At the ML-r²SCAN level, CoPb3 on amorphous HfO2 (remark: a learned potential made the glass) shows a work of separation with slabs frozen at the interface geometry of 0.23 J/m².

According to ML-r²SCAN, Ti3Tc on a-HfO2 (remark: a learned potential made the glass) has a work of separation with slabs frozen at the interface geometry of 3.75 J/m².

At the ML-r²SCAN level, Ta3In on a-HfO2, with 2 O/nm² at the interface (remark: a learned potential made the glass) shows a work of separation with slabs frozen at the interface geometry of 2.46 J/m².

At the ML-r²SCAN level, crystalline Ti3Nb on amorphous ZrO2 (remark: a learned potential made the glass) shows a work of separation with slabs frozen at the interface geometry of 4.70 J/m².

At the ML-r²SCAN level, largely disordered BaW on a-HfO2, with 2 O/nm² at the interface (remark: a learned potential made the glass) shows a work of separation with slabs frozen at the interface geometry of 2.66 J/m².

At the ML-r²SCAN level, GaW on a-HfO2, with 7 O/nm² at the interface (remark: a learned potential made the glass) shows a work of separation with slabs frozen at the interface geometry of 2.60 J/m².

According to ML-r²SCAN, RuTa on a-ZrO2, with 4.5 O/nm² at the interface (remark: a learned potential made the glass) has a work of separation with slabs frozen at the interface geometry of 3.53 J/m².

According to ML-r²SCAN, largely disordered MoTl on a-HfO2 (remark: a learned potential made the glass) has a work of separation with slabs frozen at the interface geometry of 0.85 J/m².

At the ML-r²SCAN level, crystalline Mg3Ru on a-SiO2 (remark: a learned potential made the glass) shows a work of separation with slabs frozen at the interface geometry of 1.67 J/m².

At the ML-r²SCAN level, AgTi on a-HfO2 (remark: a learned potential made the glass) shows a work of separation with slabs frozen at the interface geometry of 2.24 J/m².

According to ML-r²SCAN, largely disordered W3La on amorphous Al2O3 with 2 O/nm² between them (remark: a learned potential made the glass) has a work of separation with slabs frozen at the interface geometry of 3.12 J/m².

At the ML-r²SCAN level, crystalline HfMg on a-ZrO2, with 4.5 O/nm² at the interface (remark: a learned potential made the glass) shows a work of separation with slabs frozen at the interface geometry of 3.90 J/m².

At the ML-r²SCAN level, W3Ta on amorphous HfSiO4 with 2 O/nm² between them (remark: a learned potential made the glass) shows a work of separation with slabs frozen at the interface geometry of 1.88 J/m².

According to ML-r²SCAN, crystalline NbScN2 on a-Al2O3, with 4.5 O/nm² at the interface (remark: a learned potential made the glass) has a work of separation with slabs frozen at the interface geometry of 4.18 J/m².

According to ML-r²SCAN, crystalline AlTa on amorphous HfO2 (remark: a learned potential made the glass) has a work of separation with slabs frozen at the interface geometry of 2.78 J/m².

At the ML-r²SCAN level, crystalline Zr3TaN4 on a-Al2O3, with 2 O/nm² at the interface (remark: a learned potential made the glass) shows a work of separation with slabs frozen at the interface geometry of 3.24 J/m².